Estimates, from a fitted model

ML-estimated E_g [eV]
ZnSe0.06Te0.94 = 2.2
Rb2Sc2Si4Au2O15 = 3.2
AgAuBr6Cs2 = 1.4
Fe2Ti2O7 = 2.0
Y2.7Al0.3S3N = 2.6
ZnS0.97Cl0.03 = 3.6
LiCB6 = 2.5
orthorhombic Ca0.96La0.04Br2 [No. 62] = 6.3